* ScCaNaCl6 (P-31c, No. 163): ML-HSE06 estimated VBM–CBM gap 5.54 eV
* AuI(001) (P4_2/ncm) with an InGaAs2(100) (P-4m2) [zincblende (110)] overlayer: ML-r2SCAN+rVV10 with HSE06 band edges valence band offset (InGaAs2 relative to AuI) 0.43 eV
* fcc Ag, dilute-limit Mn incorporation: ML-r2SCAN heat of solution ΔH_sol from the pure element 0.21 eV
* AlMoHf2 (P4/mmm, No. 123): ML-HSE06 estimated VBM–CBM gap 0.00 eV
* InAsSe4 (I-4, No. 82): ML-r2SCAN and r2SCAN+rVV10 εs 10.7
* OSe (P1, No. 1), interstitial sulfur atom (S_i), at the chemical potential limit most favorable to the defect: ML-r2SCAN+rVV10 with HSE06 band edges (remark: further charges may be stable) formation energy with the Fermi level at midgap 2.96 eV
* NdBaNaSi3O9(101) (P2_12_12_1, No. 19): ML-r2SCAN surface formation energy 1.03 J/m²
* SiGe (Ge fraction 0.9375)/SiGe (Ge fraction 0.8125) heterojunction, coherently strained to (001)-oriented ZnSe: ML-HSE06 + spin-orbit coupling (remark: this method failed a lab check) valence band offset (Si0.0625Ge0.9375 relative to Si0.1875Ge0.8125) 0.09 eV
* Sb2S3(100) (Pnma)/HfO2(100) (Pca2_1) interface: ML-r2SCAN+rVV10 (remark: this method failed a lab check) work of interfacial separation 0.47 J/m²
* Ag2MgSnS4 (P-42m): ML-r2SCAN+rVV10 CBM effective mass 0.208 m0
* FeCoN (P4mm, No. 99): ML-r2SCAN E_f 0.03 eV/atom
* TlSrBr2Cl (Cmcm): ML-r2SCAN+rVV10 hole effective mass mh* 1.87 m0
* Ni8Ge9Ir (P-3m1): ML-r2SCAN ħω_p 4.78 eV
* TmCsTe2(10-14) (R-3m, No. 166), from the bulk band edges: ML-r2SCAN+rVV10 (remark: 4f levels left out) VBM depth below vacuum 4.34 eV
* Sn(SeO3)2 (P21/c), O vacancy: ML-r2SCAN with HSE06 band edges (remark: further charges may be stable) ε(0/-) − Ev 3.83 eV
* Ir8Sn12LaBa (P-31m, No. 162): ML-r2SCAN estimated VBM–CBM gap 0.00 eV
* CuBaSi2P3 (P2_1/m, No. 11), phosphorus-site selenium (SeP), at the chemical potential limit most favorable to the defect: ML-r2SCAN with HSE06 band edges (remark: further charges may be stable) formation energy with the Fermi level at midgap 1.47 eV
* a-Sb17Ge15Si8S60: an ML model of a learned potential mass per unit volume 3.06 g cm⁻³
* Na5C2N4 (C2/m, No. 12): ML-r2SCAN+rVV10 bulk modulus B0 40.1 GPa
* Ba10Ga6GeBi3 (P-1): ML-HSE06 estimated VBM–CBM gap 0.00 eV
* amorphous As11Ge15Te74: ML-r2SCAN+rVV10 (remark: a learned potential made the glass) formation energy E_f 0.10 eV/atom
* VTi4N5 (Immm): ML-r2SCAN, quasi-harmonic to first order r²SCAN orientation-averaged coefficient of linear thermal expansion at 300 K 7.1 ppm/K
* Hf3H2S2 (I4_1/acd, No. 142): ML-r2SCAN E_f -1.04 eV/atom
* KRb2SbSe4 (I-42m, No. 121), rubidium on the antimony site (RbSb): ML-r2SCAN+rVV10 with HSE06 band edges (remark: further charges may be stable) ε(0/-) − Ev 1.24 eV